Bi4As4O11S (P1); ML-r²SCAN+U and PBEsol+U; electronic permittivity 5.79
C4Li6O7Sr (P21); ML-r²SCAN and r²SCAN+rVV10; electronic permittivity 2.62